ML estimates for possibly hypothetical materials.

With ML-HSE06 + spin-orbit coupling, we obtain for Zn0.3125Cd0.6875Se/GaAs0.9375Sb0.0625 on Si0.5Ge0.5(001) (remark: this method failed a lab check) a hole barrier from the first layer into the second of -0.79 eV.

Calculations on Cr₄WCu₅ [No. 123] with ML-r²SCAN yield an estimated band gap of 0.00 eV.

With ML-r²SCAN, we obtain for Ga₁₄InSbO₂₄ [No. 1] an electronic permittivity of 3.97.

With ML-r²SCAN, we obtain for ZrSrNSF [No. 129] a hole mass of 0.72 m_e.

Calculations on Ge₃CdI₈ [No. 199] with ML-r2SCAN+U+rVV10 yield an energy of formation of -0.39 eV/atom.

With ML-r2SCAN on a learned potential's paths, we obtain for Cd migration by the vacancy mechanism in CdGe2O5 [P-1] (charge: 2, path: the easiest) a migration barrier of 2.27 eV.

Calculations on a Tl(0001) coating on V₂O₅(001) with ML-r2SCAN+rVV10 with HSE06 band edges yield an electron barrier of 0.54 eV.

With ML-r2SCAN+rVV10 with HSE06 band edges, we obtain for Pm-3m LuMg(110) on P212121 As2O5(100) (remark: this method failed a lab check) an electron barrier of 0.00 eV.

Calculations on Al₂AgCr [No. 225] with ML-r²SCAN yield a plasma frequency of 5.09 eV.

With ML-r2SCAN with hybrid band edges, we obtain for a P₀.₈Nb₀.₂O₁.₇/GaN gate stack (remark: a learned potential made the glass; this method failed a lab check) an electron barrier of 2.91 eV.

Calculations on the Si₁₋ₓGeₓ (x = 0.875)/Si₁₋ₓGeₓ (x = 0.65625) heterojunction grown on GaAs(001) with ML-HSE06 + spin-orbit coupling (remark: this method failed a lab check) yield a hole barrier from the first layer into the second of 0.15 eV.

With ML-r²SCAN, we obtain for ScGaAs2 [Cmc21] a mean electron mass of 0.45 m_e.

With ML-r2SCAN+rVV10, we obtain for YCuSiSe₃ [No. 14] a mean lattice thermal conductivity with one isotope of each element at 300 K by the Boltzmann equation in r2SCAN of 1.18 W/(m K).

Calculations on amorphous SiO2/HfO2 with an oxide layer of 75% Pm and 25% Y with ML-r²SCAN (remark: a learned potential made the glass; this method failed a lab check; the HfO2 is largely crystalline) yield a threshold shift of -0.521 V.

Calculations on amorphous Si71Al18Ta11 oxide with an ML model of a learned potential yield a density of 2.79 g/cm³.

Calculations on Al₄SrBa [No. 44] with ML-r²SCAN yield a plasma frequency of 2.58 eV.